Surrogate-model predictions for known or invented materials:

Formula, Space group, Theory, Result
Mg2N5TiVW, "P6_3mc, No. 186", ML-DFT-r2SCAN, volume per atom 9.4 Å3/atom
O6Rh2Sr3, "C2/m, No. 12", ML-r2SCAN+U, volume per atom 14 Å3/atom
Bi2Ti3Zn, "P4/mmm, No. 123", ML-DFT-r2SCAN, "ε″ (interband, 1.5 eV) 23"
Cs2F6GdK, "I4/m, No. 87", ML-r2SCAN shifted to the HSE06 gap, photon energy hν at the 10 per micron onset of direct absorption 9.7 eV